# A fitted model's guesses for possibly hypothetical materials (not calculations)

Task: estimate the ML-r²SCAN result for Sc15CoW2 [R-3m].
Answer: imaginary dielectric function ε2 (interband only) at 0.75 eV 43.0

Task: estimate the ML-r2SCAN+rVV10 result for monoclinic C8H20ClBiNO3 [C2].
Answer: DOS effective mass m*_DOS (holes) 8.9 m₀

Q: What does ML-r²SCAN give for monoclinic Ir3Ba2Si5 [C2/c]?
A: The predicted E_gap with SO coupling is 0.00 eV.

Task: estimate the ML-r²SCAN result for monoclinic Sb5RhAu2 [Cm].
Answer: cohesive energy with SOC 3.26 eV/atom